Estimates, from a fitted model

Columns: ML-estimated thermal conductivity k [W/(m K)]; ML-estimated Debye characteristic temperature [kelvins]; ML-estimated compression modulus [GPa]
Pr2TiSeO4 = 2.2 351 110
Mg3PdSe5 = 1.4 242 45.5
KSmTe2 = 1.8 182 28.6
Li2Mg2MnBrN3 = 4.5 445 65
Zr1.0864Sm0.0336Ir0.98Sb0.9 = 6.8 287 158
Ag2CuPt0.75Pd0.25O4 = 2.2 223 107
AlSb0.97As0.03 = 28 299 57
AuI3 = 0.71 104 13.0
Pb0.77Ge0.23Se = 0.8 170 46.0
Fd-3m Ge0.79Sn0.21 = 9 307 69
R-3c Cs4CdCl6 = 0.43 137 14.3
BaSr2Pb2 = 1.1 155 26.3
Zn0.86Be0.14Se = 4.7 284 69
H12C5OBr = 2.0 247 8.9
Se0.92O0.08 = 0.9 149 14.3
Si2.9Ge0.1N3.71O0.22 = 26 908 221
Sc2Se3 = 2.9 297 56
CaAu2F8 = 1.2 187 19.5
Si3PtP4 = 10 487 131
LiY0.6Lu0.4F4 = 4.3 395 84
RbAlTe2 = 1.1 144 16.4
I-42m Tl2ZnSiTe4 = 0.51 138 23.3
CeFe4O12 = 4.7 465 104
Y0.11Zr0.89O1.926 = 2.7 550 182
PrGe6Bi8PS28 = 0.62 212 32.3
SO = 4.3 205 9.1
AlGeSe3 = 2.1 218 40.8
CrSnTe3 = 1.2 181 33.2
Ge2NiO4 = 6.2 467 133
TbH3 = 6.2 430 85
Eu(SiP)2 = 5.4 358 60
CoSbSe = 6.3 371 112